Values estimated by a neural network for known or invented materials (not first-principles results)

Calculations on Si vacancy in CuInSiS4 (space group I-4) (in the growth that favours it most) with ML-r²SCAN with HSE06 band edges (remark: further charges may be stable) yield a formation energy with Fermi level in mid gap of 2.07 eV. Calculations on Se on Cl's site in Na6MgCl8 (space group Fm-3m) with an ML model of the study of a defect (r²SCAN+rVV10, against HSE06's band edges, with one trapped carrier's self-interaction removed) (remark: further charges may be stable) yield a defect's formation energy in mid-gap, under the growth that favours it of 1.40 eV. Calculations on aluminum replacing zinc (Al(Zn)) in ordered Cd0.2Zn0.8Se (space group I-4m2) (at the defect's most favorable μ limit) with ML-r²SCAN with HSE06 band edges (remark: further charges may be stable) yield a formation energy with Fermi level in mid gap of -0.32 eV. Calculations on nitrogen replacing oxygen (N(O)) in gamma-TCP (at the defect's most favorable μ limit) with ML-r²SCAN with HSE06 band edges (remark: further charges may be stable) yield a formation energy with Fermi level in mid gap of 1.19 eV. Calculations on a native cesium interstitial (Cs(i)) in CsTiON (space group Pbca) (at the defect's most favorable μ limit) with ML-r²SCAN with HSE06 band edges (remark: further charges may be stable) yield a formation energy with Fermi level in mid gap of 2.07 eV. With ML-r²SCAN with HSE06 band edges, we obtain for copper replacing titanium (Cu(Ti)) in Ga4TiO8 (space group C2/m) (at the defect's most favorable μ limit) (remark: further charges may be stable) a formation energy with Fermi level in mid gap of 1.65 eV. Calculations on a silver vacancy defect (Vac(Ag)) in Ag2CdSiS4 (space group I-42m) (at the defect's most favorable μ limit) with ML-r²SCAN with HSE06 band edges (remark: further charges may be stable) yield a formation energy with Fermi level in mid gap of -0.02 eV. Calculations on potassium replacing barium (K(Ba)) in BaGe(PO4)2 (space group C2/m) (at the defect's most favorable μ limit) with ML-r²SCAN with HSE06 band edges (remark: further charges may be stable) yield a formation energy with Fermi level in mid gap of -0.70 eV. With an ML model of the study of a defect (r²SCAN+rVV10, against HSE06's band edges, with one trapped carrier's self-interaction removed), we obtain for aluminum replacing magnesium (Al(Mg)) in NaMg4As3 (space group P4/mmm) (remark: further charges may be stable) a defect's formation energy in mid-gap, under the growth that favours it of 0.11 eV. Calculations on tellurium on the beryllium site (Te(Be)) in Be3TeS2 (space group Pmn2_1) (at the defect's most favorable μ limit) with ML-r²SCAN+rVV10 with HSE06 band edges (remark: further charges may be stable) yield a formation energy with Fermi level in mid gap of 3.61 eV. With ML-r²SCAN with HSE06 band edges, we obtain for Al on Si's site in RuSi (space group P213) (in the growth that favours it most) (remark: further charges may be stable) a formation energy with Fermi level in mid gap of 0.40 eV. With ML-r²SCAN+rVV10 with HSE06 band edges, we obtain for fluorine replacing tellurium (F(Te)) in Ba4In2Te2S5 (space group P4/mbm) (at the defect's most favorable μ limit) (remark: further charges may be stable) a formation energy with Fermi level in mid gap of 1.60 eV. With ML-r²SCAN+rVV10 with HSE06 band edges, we obtain for oxygen on the germanium site (O(Ge)) in HfGeO3 (space group Pnma) (at the defect's most favorable μ limit) (remark: further charges may be stable) a formation energy with Fermi level in mid gap of 2.28 eV. Calculations on an antimony vacancy defect (Vac(Sb)) in ordered InSb0.25P0.75 (space group P-43m) (at the defect's most favorable μ limit) with ML-r²SCAN with HSE06 band edges (remark: further charges may be stable) yield a formation energy with Fermi level in mid gap of 1.73 eV. With ML-r²SCAN with HSE06 band edges, we obtain for O vacancy in BaMo2TeO9 (space group P21) (in the growth that favours it most) (remark: further charges may be stable) a formation energy with Fermi level in mid gap of 0.36 eV. With ML-r²SCAN with HSE06 band edges, we obtain for zirconium replacing lanthanum (Zr(La)) in LaCuO2 (space group R-3m) (at the defect's most favorable μ limit) (remark: further charges may be stable) a formation energy with Fermi level in mid gap of 1.96 eV. With an ML model of the study of a defect (r²SCAN, against HSE06's band edges), we obtain for nitrogen replacing oxygen (N(O)) in LiCu3Sn2O6 (space group C2/m) (remark: further charges may be stable) a defect's formation energy in mid-gap, under the growth that favours it of 3.29 eV. Calculations on terbium replacing cadmium (Tb(Cd)) in Cu2CdGeTe2Se2 (space group Fmm2) (at the defect's most favorable μ limit) with ML-r²SCAN+rVV10 with HSE06 band edges (remark: further charges may be stable) yield a formation energy with Fermi level in mid gap of 1.51 eV. With ML-r²SCAN with HSE06 band edges, we obtain for molybdenum replacing vanadium (Mo(V)) in vanadium(V) oxide (space group Cc) (at the defect's most favorable μ limit) (remark: further charges may be stable) a formation energy with Fermi level in mid gap of -1.05 eV. With ML-r²SCAN with HSE06 band edges, we obtain for niobium replacing tungsten (Nb(W)) in Gd2W2O9 (space group Pbcn) (at the defect's most favorable μ limit) (remark: further charges may be stable) a formation energy with Fermi level in mid gap of 0.95 eV. Calculations on N on O's site in YOF (space group P4/nmm) (in the growth that favours it most) with ML-r²SCAN with HSE06 band edges (remark: further charges may be stable) yield a formation energy with Fermi level in mid gap of 1.30 eV. Calculations on interstitial magnesium (Mg(i)) in HgBeTe2 (space group P4_2/m) with an ML model of the study of a defect (r²SCAN+rVV10, against HSE06's band edges) (remark: further charges may be stable) yield a defect's formation energy in mid-gap, under the growth that favours it of 1.97 eV. Calculations on a native selenium interstitial (Se(i)) in ordered MgZnBe3Se3.75S1.25 (space group R3m) (at the defect's most favorable μ limit) with ML-r²SCAN+rVV10 with HSE06 band edges (remark: further charges may be stable) yield a formation energy with Fermi level in mid gap of 2.55 eV. With ML-r²SCAN with HSE06 band edges, we obtain for zinc replacing scandium (Zn(Sc)) in scandia (space group C2/m) (at the defect's most favorable μ limit) (remark: further charges may be stable) a formation energy with Fermi level in mid gap of 0.15 eV. With ML-r²SCAN with HSE06 band edges, we obtain for indium on the lithium site (In(Li)) in ordered LiAl0.4In0.6Ge (space group F-43m) (at the defect's most favorable μ limit) (remark: further charges may be stable) a formation energy with Fermi level in mid gap of 1.22 eV. Calculations on Cu vacancy in Mg4FeCu8Si3Se8S8 (space group I4/m) (in the growth that favours it most) with ML-r²SCAN with HSE06 band edges (remark: further charges may be stable) yield a formation energy with Fermi level in mid gap of 0.15 eV. Calculations on nickel replacing zinc (Ni(Zn)) in BaZn2(PO4)2 (space group P2_1/c) (at the defect's most favorable μ limit) with ML-r²SCAN with HSE06 band edges (remark: further charges may be stable) yield a formation energy with Fermi level in mid gap of 0.39 eV. Calculations on Cl on S's site in Zn2SeS (space group R3m) (in the growth that favours it most) with ML-r²SCAN with HSE06 band edges (remark: further charges may be stable) yield a formation energy with Fermi level in mid gap of 0.22 eV. With ML-r²SCAN+rVV10 with HSE06 band edges, we obtain for oxygen replacing chlorine (O(Cl)) in rubidium hexachloroplatinate(IV) (space group Fm-3m) (at the defect's most favorable μ limit) (remark: further charges may be stable) a formation energy with Fermi level in mid gap of 1.76 eV. Calculations on zinc replacing silver (Zn(Ag)) in AgGa5Se8 (space group C2) with an ML model of the study of a defect (r²SCAN, against HSE06's band edges, with one trapped carrier's self-interaction removed) (remark: further charges may be stable) yield a defect's formation energy in mid-gap, under the growth that favours it of 0.00 eV. With ML-r²SCAN+rVV10 with HSE06 band edges, we obtain for fluorine replacing tellurium (F(Te)) in PbSnTe2 (space group R3m) (at the defect's most favorable μ limit) (remark: further charges may be stable) a formation energy with Fermi level in mid gap of 1.16 eV. With ML-r²SCAN with HSE06 band edges, we obtain for interstitial boron (B(i)) in SrGa2Si2O8 (space group C2/c) (at the defect's most favorable μ limit) (remark: further charges may be stable) a formation energy with Fermi level in mid gap of 2.01 eV.